ML estimates for materials that may not exist (not first-principles results):

Q: What does ML-r2SCAN+rVV10 with HSE06 band edges give for P-3m1 Ag2F(01-11) on I-42d AgGaTe2(103) (remark: this method failed a lab check)?
A: The Schottky barrier height for electrons is 0.62 eV.

Task: estimate the ML-r2SCAN+rVV10 with HSE06 band edges result for P63/mmc Er(0001) on Pm-3m SrZrO3(100) (remark: this method failed a lab check; 4f levels left out).
Answer: Schottky barrier height for electrons 0.53 eV

Task: estimate the ML-r2SCAN+rVV10 with HSE06 band edges result for Ar(110) with a RuO2(100) overlayer (remark: this method failed a lab check).
Answer: Schottky barrier height for electrons 4.98 eV

Q: What does ML-r2SCAN+rVV10 with HSE06 band edges give for Ba3GeO(010) with a Mo3Al2C(110) overlayer (remark: this method failed a lab check)?
A: The Schottky barrier height for electrons is 0.58 eV.

Q: What does ML-r2SCAN+rVV10 with HSE06 band edges give for SnF3(100) with a Ta2Se(001) overlayer (remark: this method failed a lab check)?
A: The Schottky barrier height for electrons is 0.31 eV.

Task: estimate the ML-r2SCAN+rVV10 with HSE06 band edges result for rhombohedral GeTe(11-20) with an Au(110) overlayer (remark: this method failed a lab check).
Answer: Schottky barrier height for electrons 0.64 eV

Task: estimate the ML-r2SCAN+rVV10 with HSE06 band edges result for SrHfN2(10-14) (R-3m) with a fcc Co(110) overlayer, fit 2 (remark: this method failed a lab check).
Answer: Schottky barrier height for electrons -0.05 eV

Q: What does ML-r2SCAN+rVV10 with HSE06 band edges give for Bi2Te2Se(0001) with a TaO2(100) overlayer, fit 2 (remark: this method failed a lab check)?
A: The Schottky barrier height for electrons is -0.70 eV.

Task: estimate the ML-r2SCAN+rVV10 with HSE06 band edges result for Fd-3m LuRh2(100) on P63/mmc Zr2N2S(0001) (remark: this method failed a lab check).
Answer: Schottky barrier height for electrons 0.01 eV

Q: What does ML-r2SCAN+rVV10 with HSE06 band edges give for Sr3SiO(100) with a TmTl(100) overlayer (remark: this method failed a lab check; 4f levels left out)?
A: The Schottky barrier height for electrons is 0.51 eV.

Q: What does ML-r2SCAN+rVV10 with HSE06 band edges give for Sb2Se3(100) with a PtGe(001) overlayer (remark: this method failed a lab check)?
A: The Schottky barrier height for electrons is 0.33 eV.

Task: estimate the ML-r2SCAN+rVV10 with HSE06 band edges result for Ga2AsP(001) [zincblende (100)] with an Ir(100) overlayer (remark: this method failed a lab check).
Answer: Schottky barrier height for electrons 1.14 eV

Task: estimate the ML-r2SCAN+rVV10 with HSE06 band edges result for InGaSb2(100) [zincblende (110)] with an YMg(100) overlayer (remark: this method failed a lab check).
Answer: Schottky barrier height for electrons 0.00 eV

Task: estimate the ML-r2SCAN+rVV10 with HSE06 band edges result for CaH2(100) with a Zr(10-10) overlayer (remark: this method failed a lab check).
Answer: Schottky barrier height for electrons 1.07 eV

Task: estimate the ML-r2SCAN+rVV10 with HSE06 band edges result for Pnma NiSi(001) on P212121 KAs(001) (remark: this method failed a lab check).
Answer: Schottky barrier height for electrons 0.71 eV

Q: What does ML-r2SCAN+rVV10 with HSE06 band edges give for tetragonal BaTiO3(100) with an AuZn(100) overlayer (remark: this method failed a lab check)?
A: The Schottky barrier height for electrons is 0.07 eV.